Crystal  Space group  Case  Functional  Remark  Transition level above valence band (0/-1) [eV]
ZnInGaO4 (indium gallium zinc oxide)  R3m  N atom occupying an O lattice site  ML-DD-RSH-CAM  further charges may be stable  3.53
ordered AgSn0.5Ge0.5S2  Pmn2_1  As atom occupying a Sn lattice site  ML-DD-RSH-CAM  further charges may be stable  1.62
fergusonite-type neodymium tantalate  -  N atom occupying an O lattice site  ML-r2SCAN with HSE06 band edges  further charges may be stable; 4f levels left out  1.91
Sr2GaSbO6  I4/m  Si atom occupying a Sb lattice site  ML-DFT-HSE06  further charges may be stable  1.10
BeGa2SiAs4  I-42m  As-site vacancy  ML-DD-RSH-CAM  further charges may be stable  0.99
PtSiO4  I4_1/amd  N atom occupying a Si lattice site  ML-PBE0  further charges may be stable  2.38
Fe8Co3CuTe12  Imm2  K on Fe's site  ML-r2SCAN+rVV10 with HSE06 band edges  further charges may be stable  0.44
BaW2TeO9  P2_1  interstitial H  ML-r2SCAN with HSE06 band edges  further charges may be stable  4.02
Ba3Co(CN)3  P63/m  N vacancy  ML-DFT-HSE06  further charges may be stable  1.06
Mg2Be7ZnTe10  P3m1  Te antisite on the Zn site  ML-r2SCAN+rVV10 with HSE06 band edges  further charges may be stable  1.42
AgMg2AlTe4  I-42m  Al on Mg's site  ML-r2SCAN+rVV10 with HSE06 band edges  further charges may be stable  2.35
Y3Zr2Cu3O10  R3  Sb atom occupying a Zr lattice site  ML-r2SCAN with HSE06 band edges  further charges may be stable  1.89